Surrogate-model predictions

With ML-predicted r2SCAN+rVV10, we obtain for the orthorhombic Cr3C2(101)/cuprite Cu2O(110) interface (remark: this method failed a lab check: work of separation) a work of separation of 2.42 J/m².

With ML-predicted r2SCAN+rVV10, we obtain for C2/c Cu6Sn5(110) on P63/mmc Mg(0001) a work of separation of 1.58 J/m².

Calculations on the TaN(11-20) (P-6m2)/hexagonal Hf5Si3(0001) interface with ML-predicted r2SCAN+rVV10 yield a work of separation of 3.9 J/m².

With ML-predicted r2SCAN+rVV10, we obtain for the face-centered cubic Rh(111)/face-centered cubic Al(100) interface a work of separation of 5.12 J/m².

With ML-predicted r2SCAN+rVV10, we obtain for the tetragonal Pd4S(110)/B2 NdZn(100) interface a work of separation of 3.8 J/m².

Calculations on the body-centered cubic Nb(110)/monoclinic NbTe2(20-1) interface with ML-predicted r2SCAN+rVV10 yield a work of separation of 2.03 J/m².

Calculations on the hexagonal NiSb(10-10)/orthorhombic LaRh(010) interface with ML-predicted r2SCAN+rVV10 yield a work of separation of 2.1 J/m².

With ML-predicted r2SCAN+rVV10, we obtain for the C11b TaNi2(112)/high-temperature BaSiO3(001) interface (remark: this method failed a lab check: work of separation) a work of separation of 1.84 J/m².

With ML-predicted r2SCAN+rVV10, we obtain for P63/mcm Zr5Si3(10-10) on Fm-3m Na2O(110) (remark: this method failed a lab check: work of separation) a work of separation of 2.19 J/m².

Calculations on Au(111) on Sr2TiO4(001) with ML-predicted r2SCAN+rVV10 (remark: this method failed a lab check: a work of adhesion's change between two substrates) yield a work of separation of 0.81 J/m².

With ML-predicted r2SCAN+rVV10, we obtain for the cubic CuBr(100)/cubic SrTiO3(100) interface a work of separation of 0.85 J/m².

With ML-predicted r2SCAN+rVV10, we obtain for F-43m ErAuSn(110) on Fm-3m CaF2(110) a work of separation of 0.96 J/m².

Calculations on the face-centered cubic Al(100)/hexagonal Ho(10-11) interface with ML-predicted r2SCAN+rVV10 yield a work of separation of 2.57 J/m².

With ML-predicted r2SCAN+rVV10, we obtain for the tetragonal BaHfN2(001)/hexagonal SrIn2P2(0001) interface a work of separation of 0.72 J/m².

With ML-predicted r2SCAN+rVV10, we obtain for the B35 CoSn(20-21)/B2 TbZn(100) interface a work of separation of 2.91 J/m².

Calculations on the cubic Laves phase NdMg2(100)/cubic KMgF3(100) interface with ML-predicted r2SCAN+rVV10 (remark: this method failed a lab check: work of separation) yield a work of separation of 0.82 J/m².

With ML-predicted r2SCAN+rVV10, we obtain for the MAX-phase Zr2InN(0001)/cubic YbHg(110) interface a work of separation of 2.54 J/m².

Calculations on the tetragonal TeO2(101)/rhombohedral Ba3As2O8(0001) interface with ML-predicted r2SCAN+rVV10 yield a work of separation of 0.55 J/m².

With ML-predicted r2SCAN+rVV10, we obtain for the orthorhombic Mo2C(010)/tetragonal Ti3Ge(110) interface a work of separation of 5.31 J/m².

With ML-predicted r2SCAN+rVV10, we obtain for the hexagonal Re(10-11)/trigonal Ta2C(0001) interface a work of separation of 6.41 J/m².

Calculations on the cubic BaS(100)/cubic PbTe(100) interface with ML-predicted r2SCAN+rVV10 yield a work of separation of 0.71 J/m².

Calculations on P63/mmc Ti2AlN(0001) on Pm-3m TmIn3(110) with ML-predicted r2SCAN+rVV10 yield a work of separation of 3.07 J/m².

Calculations on the orthorhombic CuSe2(101)/monoclinic Co2Al9(001) interface with ML-predicted r2SCAN+rVV10 yield a work of separation of 2.26 J/m².

Calculations on K(110) on B-terminated ZrB2(0001) with ML-predicted r2SCAN+rVV10 (remark: this method has passed no lab check, and failed one on pairs that react) yield a work of separation of 2.07 J/m².

With ML-predicted r2SCAN+rVV10, we obtain for Fm-3m Pt(100) on Pm-3m CsAu(110) (remark: this method failed a lab check: work of separation) a work of separation of 1.67 J/m².

Calculations on the orthorhombic ZrPtGe(100)/orthorhombic CrB(111) interface with ML-predicted r2SCAN+rVV10 yield a work of separation of 3.54 J/m².

With ML-predicted r2SCAN+rVV10, we obtain for Pnma LaAsTe(100) on I4/m Ga2Te5(101) a work of separation of 0.7 J/m².

Calculations on the cubic CoSi(100)/cubic BaZrO3(100) interface with ML-predicted r2SCAN+rVV10 (remark: this method failed a lab check: work of separation) yield a work of separation of 1.97 J/m².

With ML-predicted r2SCAN+rVV10, we obtain for the inverse perovskite Ti3InN(100)/face-centered cubic Al(111) interface a work of separation of 2.73 J/m².

With ML-predicted r2SCAN+rVV10, we obtain for the bcc Cs(111)/hexagonal Nb4AlC3(0001) interface a work of separation of 0.67 J/m².

With ML-predicted r2SCAN+rVV10, we obtain for the hexagonal Co(10-10)/tetragonal Rb2HgO2(001) interface (remark: this method failed a lab check: work of separation) a work of separation of 0.85 J/m².

With ML-predicted r2SCAN+rVV10, we obtain for the cubic Ti2C(100)/tetragonal CdZnTe2(100) [zincblende (110)] interface (remark: this method failed a lab check: work of separation) a work of separation of 1.37 J/m².